Estimated by a model fitted to DFT

Crystal  Space group  Case  Theory  Result
bixbyite In2O3  -  Hf substituting for In in the first coordination shell of Sb on the In sublattice  ML-estimated HSE06  binding energy of the neutral pair -0.63 eV
Si2N2O  Cmc21  Cl occupying one O site next to Cl at an interstitial site  surrogate HSE06  charge-neutral pair binding energy 4.16 eV
c-Si  -  Ag in place of one Si atom paired with P in place of one Si atom  ML-predicted HSE06  association energy for Ag_Si(-2) + P_Si(+1) → Ag_Si–P_Si(-1) 1.43 eV
monoclinic HfO2  -  complex of an extra O atom between lattice sites and a single Lu atom replacing Hf at nearest-neighbour separation  ML-estimated HSE06  binding energy for all-neutral constituents 1.04 eV
In0.5Ga0.5As, with In and Ga in alternate (001) planes (the real alloy is mostly random)  -  single Sn atom replacing Ga and F substituting for As side by side  ML-estimated HSE06  energy released by the reaction F_As(0) + Sn_Ga(+1) → F_As–Sn_Ga(+1) 0.73 eV
alpha-Al2O3  -  iron in place of one aluminum atom paired with lutetium in place of one aluminum atom  estimated HSE06  defect-pair binding energy for Fe_Al(0) + Lu_Al(0) → Fe_Al–Lu_Al(0) 0.16 eV
wurtzite AlN  P63mc  complex of a Ge_Al substitution and W on the Al site  ML-estimated HSE06  charge-conserving binding energy for Ge_Al(+1) + W_Al(-1) → Ge_Al–W_Al(0) 0.76 eV
C-type Y2O3  -  In on Y's site next to Sn on Y's site  ML-estimated HSE06  binding energy (attraction positive) for In_Y(-2) + Sn_Y(-1) → In_Y–Sn_Y(-3) -0.04 eV